Estimates for ideal, clean interfaces

When an I-43d Cu15Si4(110)/Pm-3m LiTl(110) junction is calculated with ML-estimated r2SCAN+rVV10, the work of interfacial separation is 2.03 J/m².